Surrogate-model predictions

Task: estimate the ML-predicted HSE06 result for the N-Ga pair (Nᵢ–Ga_Si) in 4H-SiC.
Answer: E_bind (Fermi energy at the valence band edge, positive if bound) 1.15 eV

Q: What does estimated HSE06 give for the Zn-Ag pair (Zn_Zr–Ag_Zr) in monoclinic ZrO₂ [P2₁/c]?
A: The E_bind ((Ag_Zr–Zn_Zr)⁻¹ from Ag_Zr⁻¹ + Zn_Zr⁰, positive if bound) is 1.1 eV.